# Values estimated by a neural network for materials that may not exist

Calculations on Li on the Zn site (LiZn) in NaLiZnTe$_2$ in I-4m2, tetragonal (Δμ at the growth limit of lowest defect ΔH$_f$) with ML-r2SCAN+rVV10 with HSE06 band edges (remark: further charges may be stable) yield a formation energy with Fermi level in mid gap of -0.23 eV. With ML-r2SCAN+D4, we obtain for Sb$_4$SSe$_2$ in R-3m, rhombohedral a formation energy of -0.18 eV/atom. Calculations on a (02-21)-oriented Y$_3$Pd$_2$ surface in R-3, rhombohedral with ML-DFT-PBEsol yield a work function of 3.31 eV. Calculations on TaCuSn3O3F13 in P42/nnm with ML-DFT-r2SCAN yield a static dielectric constant of 8.4. With ML-r2SCAN+rVV10, we obtain for InGa2AlO6 in P21/c a predicted band gap of 3.02 eV. With ML-r2SCAN and r2SCAN+rVV10, we obtain for BaAgP in P63/mmc an electronic permittivity of 10.9. With ML-r2SCAN+rVV10, we obtain for 1L-BiOI supported on Cu$_3$Au (111) a unrelaxed work of separation of 0.47 J/m². Calculations on Zn2GaAl4 in R-3m with ML-DFT-r2SCAN yield a shear modulus of 26.9 GPa. Calculations on Ge$_{16}$As$_{33}$Te$_{47}$Se$_4$ glass with an ML model of a learned potential yield a density of 5.10 g/cm³. With ML-DFT-HSE06, we obtain for Ru(HF$_2$)F$_3$ in C2/c, monoclinic a predicted band gap of 2.97 eV. With ML-r2SCAN with HSE06 band edges, we obtain for interstitial N (N$_\text{i}$) in Hf$_3$N$_4$ in P-1, triclinic (remark: further charges may be stable) a transition level above valence band (0/-1) of 1.13 eV. Calculations on Sr$_{10}$Mg$_4$Ag$_6$Au$_5$ in C2/m, monoclinic with ML-DFT-r2SCAN yield a predicted band gap of 0.00 eV. With ML-r2SCAN with HSE06 band edges, we obtain for 6H-SiC (0001) contacted by V$_3$Ir (remark: this method failed a lab check) an electron barrier of 0.91 eV. Calculations on BaRuTeO$_6$ in P312, trigonal with ML-DFT-HSE06 yield a predicted band gap of 2.06 eV. With ML-DFT-r2SCAN, we obtain for KTl$_2$LuF$_6$ in I4/m, tetragonal a formation energy of -3.11 eV/atom. Calculations on cubic Cu$_3$VSe$_4$ (100) deposited on hexagonal CdSe (11-20) with ML-r2SCAN+rVV10 with HSE06 band edges yield a valence offset (film less substrate) of 0.60 eV.